Surrogate-model predictions

With estimated HSE06, we obtain for the C_O substitutional defect as a nearest neighbour of one Re atom in place of a host La atom in hexagonal La2O3 (remark: shallow levels aren't counted) a transition level above valence band (+6/+4) of 2.3 eV.